Calculated results with some random noise added

- β-silicon nitride, complex formed by C substituting for N and Si on the N site (C_N–Si_N): approximate hybrid DFT (HSE06) (remark: the host may rearrange around C_N–Si_N(+4); C_N–Si_N(+4) may not be converged; the host may rearrange around C_N–Si_N(+2)) (4+/2+) defect level above the top of the valence band -0.17 eV
- wurtzite AlN (P63mc), Hf on Al's site next to interstitial H: approximate hybrid DFT (HSE06) (0/−) defect level above the top of the valence band 5.01 eV
- α-Al2O3 (R-3c), C on O's site next to F on O's site: approximate hybrid DFT (HSE06) (remark: C_O–F_O(+7) has rearranged away from the named sites; C_O–F_O(+7) may not be converged; C_O–F_O(+5) may not be converged; the host may rearrange around C_O–F_O(+5)) (7+/5+) defect level above the top of the valence band 0.46 eV
- 4H-silicon carbide (P6₃mc, no. 186), complex formed by B substituting for Si and vanadium substituting for Si: approximate hybrid DFT (HSE06) (0/−) defect level above the top of the valence band 1.84 eV
- monoclinic gallium oxide, complex formed by C substituting for O and interstitial H (C_O–Hᵢ): approximate hybrid DFT (HSE06) (remark: C_O–H_i(+5) may not be converged; the host may rearrange around C_O–H_i(+5)) (5+/3+) defect level above the top of the valence band 1.87 eV
- monoclinic hafnium oxide, complex formed by C substituting for O and C substituting for O (C_O–C_O): approximate hybrid DFT (HSE06) (remark: C_O–C_O(+6) may not be converged; C_O–C_O(+4) has rearranged away from the named sites; a level of C_O–C_O may be missing) (6+/4+) defect level above the top of the valence band 1.84 eV
- wurtzite gallium nitride, complex formed by Cd substituting for Ga and S substituting for N (Cd_Ga–S_N): approximate hybrid DFT (HSE06) (+/0) defect level above the top of the valence band 0.02 eV
- alpha-quartz silica, complex formed by B substituting for Si and N substituting for O (B_Si–N_O): approximate hybrid DFT (HSE06) (remark: B_Si–N_O(+2) has rearranged away from the named sites; the host may rearrange around B_Si–N_O(+2)) (2+/+) defect level above the top of the valence band 0.53 eV
- cubic yttrium oxide, Hf substituting for Y (Hf_Y): approximate hybrid DFT (HSE06) (+/0) defect level above the top of the valence band 5.09 eV
- monoclinic HfZrO₄ (HZO) (Pc, no. 7), complex formed by Ga substituting for Hf and Y substituting for Hf (Ga_Hf–Y_Hf), chemically ordered alloy: approximate hybrid DFT (HSE06) (remark: the host may rearrange around Ga_Hf–Y_Hf(+1); the host may rearrange around Ga_Hf–Y_Hf(0)) (+/0) defect level above the top of the valence band 1.05 eV
- diamond (carbon), N at a substitutional site (N_C): approximate hybrid DFT (HSE06) (+/0) defect level above the top of the valence band 3.53 eV
- tetragonal HfSiO₄ (hafnium silicate) (I4₁/amd, no. 141), complex formed by Al substituting for Si and N substituting for O (Al_Si–N_O): approximate hybrid DFT (HSE06) (remark: the host may rearrange around Al_Si–N_O(+2)) (2+/−) defect level above the top of the valence band 2.45 eV
- monoclinic zirconia (P2₁/c, no. 14), complex formed by La substituting for Zr and Sr substituting for Zr (La_Zr–Sr_Zr): approximate hybrid DFT (HSE06) (remark: the host may rearrange around La_Zr–Sr_Zr(0); the host may rearrange around La_Zr–Sr_Zr(-1)) (0/−) defect level above the top of the valence band 0.61 eV
- cubic Sc2O3 (Ia-3), Zr on Sc's site next to a vacancy of O: approximate hybrid DFT (HSE06) (2+/+) defect level above the top of the valence band 4.04 eV
- diamond cubic silicon (Fd3̄m, no. 227), interstitial Cu (Cuᵢ): approximate hybrid DFT (HSE06) (+/0) defect level above the top of the valence band 1.02 eV
- rutile tin dioxide (P4₂/mnm, no. 136), complex formed by Zn substituting for Sn and an O vacancy (Zn_Sn–V_O): approximate hybrid DFT (HSE06) (+/0) defect level above the top of the valence band 0.93 eV
- ZrSiO4 (I41/amd), F on O's site next to a vacancy of O: approximate hybrid DFT (HSE06) (3+/+) defect level above the top of the valence band 3.53 eV
- cubic indium phosphide (F4̄3m, no. 216), complex formed by Be substituting for In and Zn substituting for In (Be_In–Zn_In): approximate hybrid DFT (HSE06) (remark: the host may rearrange around Be_In–Zn_In(0)) (0/2−) defect level above the top of the valence band 0.29 eV
- wurtzite beryllium oxide, complex formed by a Be vacancy and interstitial H (V_Be–Hᵢ): approximate hybrid DFT (HSE06) (−/3−) defect level above the top of the valence band 7.98 eV
- h-BN (P63/mmc), O on N's site next to Si on B's site: approximate hybrid DFT (HSE06) (+/0) defect level above the top of the valence band 2.11 eV
- diamond-cubic Ge (Fd-3m), Ga on Ge's site next to a vacancy of Ge: approximate hybrid DFT (HSE06) (−/2−) defect level above the top of the valence band 0.57 eV
- anatase titanium dioxide (I4₁/amd, no. 141), complex formed by Mg substituting for Ti and N substituting for O (Mg_Ti–N_O): approximate hybrid DFT (HSE06) (0/3−) defect level above the top of the valence band 2.36 eV